Estimates from a network trained on simulations:

a-Ni₀.₅₄Ti₀.₃₂Cu₀.₁₄ | ML-r2SCAN (remark: a learned potential made the glass) | formation energy -0.24 eV/atom
non-crystalline Sn₀.₆₉Mg₀.₂₁In₀.₀₈W₀.₀₂Ox | ML-r²SCAN+rVV10 (remark: a learned potential made the glass) | formation energy -1.96 eV/atom
non-crystalline Ge₀.₉₄Te₀.₀₆ | ML-r²SCAN+rVV10 (remark: a learned potential made the glass) | formation energy 0.20 eV/atom
amorphous B44Si30H19N7 at 1.614 g/cm³ | ML-r²SCAN+rVV10 (remark: a learned potential made the glass) | formation energy 0.09 eV/atom
amorphous Fe73Mo10P6Co11 | ML-r2SCAN (remark: a learned potential made the glass) | formation energy 0.10 eV/atom
non-crystalline Se₀.₇₈Sb₀.₁₅Ge₀.₀₇ | ML-r²SCAN+rVV10 (remark: a learned potential made the glass) | formation energy -0.06 eV/atom
amorphous Ta42Y58 | ML-r2SCAN (remark: a learned potential made the glass) | formation energy 0.28 eV/atom
non-crystalline In₀.₈₂Sn₀.₁W₀.₀₈Ox | ML-r²SCAN+rVV10 (remark: a learned potential made the glass) | formation energy -1.83 eV/atom
non-crystalline Al₀.₄₈Ti₀.₃₅Sr₀.₁₇Ox | ML-r²SCAN+rVV10 (remark: a learned potential made the glass) | formation energy -3.30 eV/atom
non-crystalline ZrSiOx (Zr:Si = 66:34) | ML-r²SCAN+rVV10 (remark: a learned potential made the glass) | formation energy -3.40 eV/atom
non-crystalline Ta₀.₄₁Nb₀.₃₃Bi₀.₂₆Ox | ML-r²SCAN+rVV10 (remark: a learned potential made the glass) | formation energy -2.64 eV/atom
non-crystalline Ta₀.₇₆Si₀.₁₃Ti₀.₁₁Ox | ML-r²SCAN+rVV10 (remark: a learned potential made the glass) | formation energy -3.04 eV/atom